Machine-learning estimates, not calculations

1. IGZO (#10), Mg-B pair (Mg_{Zn}–B_{Ga}), long-range-ordered alloy: ML-predicted HSE06 pairing energy (> 0 is attractive) for B_{Ga}[0] + Mg_{Zn}[0] ⇌ (B_{Ga}-Mg_{Zn})[0] 0.09 eV
2. 4H-SiC (P63mc), B on C's site next to Nb on Si's site: ML-predicted HSE06 pairing energy (> 0 is attractive) for B_{C}[1-] + Nb_{Si}[0] ⇌ (B_{C}-Nb_{Si})[1-] 0.15 eV
3. monoclinic hafnium oxide (#14), Ti-Nb pair (Ti_{Hf}–Nb_{Hf}): estimated HSE06 pairing energy (> 0 is attractive) for Fermi level at the host's own trapped hole's level -0.1 eV
4. wurtzite gallium nitride (#186), Cr-Mn pair (Cr_{i}–Mn_{Ga}): ML-estimated HSE06 pairing energy (> 0 is attractive) for Fermi level at the valence band maximum -0.58 eV
5. diamond cubic silicon (#227), F-Se pair (F_{i}–Se_{Si}): surrogate HSE06 pairing energy (> 0 is attractive) for neutral pair from neutral constituents 1.52 eV
6. BN (F-43m), Be on B's site next to Y on B's site: ML-estimated HSE06 pairing energy (> 0 is attractive) for Be_{B}[1-] + Y_{B}[1+] ⇌ (Be_{B}-Y_{B})[0] 1.02 eV
7. zinc-blende aluminum arsenide, Sn-N pair (Sn_{Al}–N_{As}): estimated HSE06 pairing energy (> 0 is attractive) for Fermi level in the middle of the gap 0.06 eV
8. diamond-cubic germanium, Zn-B pair (Zn_{Ge}–B_{Ge}): ML-HSE06 pairing energy (> 0 is attractive) for neutral pair from neutral constituents -0.6 eV
9. zinc-blende cadmium telluride, Fe-Cd pair (Fe_{i}–Cd_{Te}): ML-predicted HSE06 pairing energy (> 0 is attractive) for Cd_{Te}[2+] + Fe_{i}[0] ⇌ (Cd_{Te}-Fe_{i})[2+] 0.41 eV
10. carbon (#227), P-Cd pair (P_{C}–Cd_{C}): ML-predicted HSE06 pairing energy (> 0 is attractive) for Fermi level in the middle of the gap 1.23 eV
11. anatase (titanium dioxide), Se-I pair (Se_{O}–I_{O}): ML-predicted HSE06 pairing energy (> 0 is attractive) for neutral pair from neutral constituents 0.06 eV
12. ordered Hf0.5Zr0.5O2 (#7), H-Co pair (H_{i}–Co_{i}), long-range-ordered alloy: ML-predicted HSE06 pairing energy (> 0 is attractive) for Co_{i}[1+] + H_{i}[1+] ⇌ (Co_{i}-H_{i})[2+] -0.01 eV
13. Si2N2O (Cmc21), Al on Si's site next to Na on Si's site: ML-HSE06 pairing energy (> 0 is attractive) for neutral pair from neutral constituents 1.23 eV
14. bixbyite In2O3 (Ia-3), vacancy of In next to a vacancy of In: ML-HSE06 pairing energy (> 0 is attractive) for Fermi level in the middle of the gap 1.31 eV
15. zinc-blende indium phosphide, C-As pair (C_{P}–As_{P}): ML-HSE06 pairing energy (> 0 is attractive) for Fermi level at the valence band maximum 0.07 eV
16. 2H-tungsten diselenide, Fe-Ca pair (Fe_{i}–Ca_{W}): surrogate HSE06 pairing energy (> 0 is attractive) for Ca_{W}[1-] + Fe_{i}[2+] ⇌ (Ca_{W}-Fe_{i})[1+] 1.44 eV